orthorhombic SnY2Zn3 (space group Pmm2, #25) by ML-r2SCAN meta-GGA -> interband ε2 at 1.25 eV 20
tetragonal LaNi3Si (space group P4mm, #99) by ML-r2SCAN meta-GGA -> interband ε2 at 1.25 eV 31
orthorhombic Ga2PtSc2 (space group Amm2, #38) by ML-r2SCAN meta-GGA -> interband ε2 at 1.25 eV 25
rhombohedral GePt3S3Sc8 (space group R3m, #160) by ML-r2SCAN meta-GGA -> interband ε2 at 1.25 eV 17
MgPdBi2 (space group Cmce) by ML-r2SCAN meta-GGA -> interband ε2 at 1.25 eV 36
hexagonal BiGaN2Ti4 (space group P-6m2, #187) by ML-r2SCAN meta-GGA -> interband ε2 at 1.25 eV 29
orthorhombic Hf16Mg3Mo4Th9 (space group Pmc21, #26) by ML-r2SCAN meta-GGA -> interband ε2 at 1.25 eV 42
hexagonal CaNb2Sr15Ti2Zn (space group P-6m2, #187) by ML-r2SCAN meta-GGA -> interband ε2 at 1.25 eV 23
monoclinic Pt3Rh3Zr2 (space group C2/m, #12) by ML-r2SCAN meta-GGA -> interband ε2 at 1.25 eV 34
tetragonal CuIr2Ta (space group P4/mmm, #123) by ML-r2SCAN meta-GGA -> interband ε2 at 1.25 eV 30
orthorhombic Ga2Rh5Si (space group Pbam, #55) by ML-r2SCAN meta-GGA -> interband ε2 at 1.25 eV 38
trigonal AuBa6PtRh (space group P-31c, #163) by ML-r2SCAN meta-GGA -> interband ε2 at 1.25 eV 17